Estimated by a model fitted to DFT

monoclinic BaBiO<sub>3</sub>(10-1)/c-BN(110)
functional: estimated r²SCAN+rVV10
interfacial work of separation: 1.94 J/m^2

hexagonal AuSn(0001)/trigonal PtSe<sub>2</sub>(0001)
functional: estimated r²SCAN+rVV10
interfacial work of separation: 0.77 J/m^2

V(110)/ZnO(10−10)
functional: estimated r²SCAN+rVV10
remark: this method failed a lab check: a work of adhesion's change between two substrates
interfacial work of separation: 2.7 J/m^2

cubic ErSb(100)/β-Mo<sub>2</sub>N(101)
functional: estimated r²SCAN+rVV10
interfacial work of separation: 2.8 J/m^2